- CoTcTiGe (space group #216): ML-HSE06 estimated band gap 0.8 eV
- MoBa₆O₆F₆ (space group #2): ML-HSE06 estimated band gap 3.9 eV